Estimates for ideal, clean interfaces

Fm-3m Ag(100) on Pnma GeS(100) / ML-r²SCAN+rVV10 (remark: this method failed a lab check: work of separation) / work per unit area to separate the interface into two free surfaces 0.97 J m⁻²
Y(0001)/ZnWO4(010) stack / ML-r²SCAN+rVV10 (remark: this method failed a lab check: a work of adhesion's change between two substrates) / reversible work per unit area to separate the interface into two free surfaces 2.76 J m⁻²
Rh(111) on MgPd(111) / ML-r²SCAN+rVV10 / work per unit area to separate the interface into two free surfaces 3.35 J m⁻²
TaB2(10-11) on TbMg(110) / ML-r²SCAN+rVV10 / work per unit area to separate the interface into two free surfaces 2.7 J m⁻²
P-62m TaN(10-10) on Pm-3m Ti3AlN(111) / ML-r²SCAN+rVV10 / work per unit area to separate the interface into two free surfaces 6.04 J m⁻²
WB(112) on XeF3(11-1) / ML-r²SCAN+rVV10 (remark: this method failed a lab check: work of separation) / work per unit area to separate the interface into two free surfaces 4.81 J m⁻²
RuAl(110) on BeO(10−10) (wurtzite structure) / ML-r²SCAN+rVV10 (remark: this method failed a lab check: a work of adhesion's change between two substrates) / reversible work per unit area to separate the interface into two free surfaces 1.01 J m⁻²
HfSi2(010) on LiPb(01-12) / ML-r²SCAN+rVV10 / work per unit area to separate the interface into two free surfaces 1.8 J m⁻²
Pm-3m ErMg(110) on P-43m Cu3TaS4(100) / ML-r²SCAN+rVV10 (remark: this method failed a lab check: work of separation) / work per unit area to separate the interface into two free surfaces 1.97 J m⁻²
MoP(10-11) on TiRu(110) / ML-r²SCAN+rVV10 / work per unit area to separate the interface into two free surfaces 4.38 J m⁻²
Sc5Si3(0001) on ZrTe2(0001) / ML-r²SCAN+rVV10 / work per unit area to separate the interface into two free surfaces 1.64 J m⁻²
Ca(001)/Y2Si2O7(110) stack / ML-r²SCAN+rVV10 (remark: this method failed a lab check: a work of adhesion's change between two substrates) / reversible work per unit area to separate the interface into two free surfaces 1 J m⁻²
P-31c Ti6O(0001) on Pmc21 ScAlN2(100) [wurtzite (11-20)] / ML-r²SCAN+rVV10 (remark: this method failed a lab check: work of separation) / work per unit area to separate the interface into two free surfaces 3.87 J m⁻²
Nb2Se(100) on PrCd(110) / ML-r²SCAN+rVV10 / work per unit area to separate the interface into two free surfaces 1.8 J m⁻²
BaPd(010) on LuNiSb(100) / ML-r²SCAN+rVV10 (remark: this method failed a lab check: work of separation) / work per unit area to separate the interface into two free surfaces 1.38 J m⁻²
NbAu2(11-20) on YNi2(100) / ML-r²SCAN+rVV10 / work per unit area to separate the interface into two free surfaces 3.6 J m⁻²
ThN(100) on AlGaN2(010) [wurtzite (10-10)] / ML-r²SCAN+rVV10 (remark: this method failed a lab check: work of separation) / work per unit area to separate the interface into two free surfaces 2 J m⁻²
Mo(110) on CuInTe2(110) / ML-r²SCAN+rVV10 (remark: this method failed a lab check: work of separation) / work per unit area to separate the interface into two free surfaces 2.19 J m⁻²
Ni(111) on V8N(100) / ML-r²SCAN+rVV10 / work per unit area to separate the interface into two free surfaces 5.49 J m⁻²
Mo2C(111) on La2SiO5(10-1) / ML-r²SCAN+rVV10 (remark: this method failed a lab check: work of separation) / work per unit area to separate the interface into two free surfaces 1.36 J m⁻²
NdB6(111) on MgPd(111) / ML-r²SCAN+rVV10 / work per unit area to separate the interface into two free surfaces 2.05 J m⁻²
Th(111) on YPO4(100) / ML-r²SCAN+rVV10 (remark: this method failed a lab check: work of separation) / work per unit area to separate the interface into two free surfaces 1.2 J m⁻²
Sb(0001) on rhombohedral Ga2O3(0001) / ML-r²SCAN+rVV10 (remark: this method failed a lab check: work of separation) / work per unit area to separate the interface into two free surfaces 0.47 J m⁻²
P42/mnm SnO2(100) on R-3m CdCN2(11-20) / ML-r²SCAN+rVV10 / work per unit area to separate the interface into two free surfaces 0.63 J m⁻²